Surrogate-model predictions for possibly hypothetical materials (not calculations):

ML-DFT (r2SCAN) gives a neutral O vacancy in Zn2GeO4 (space group I-42d) (O-rich) a net moment change of 0.00 μB.
ML-r2SCAN+rVV10 predicts that Ba₂Sn₂As₂P (space group C2/m, no. 12) has a cohesive energy of the solid of 3.84 eV atom⁻¹.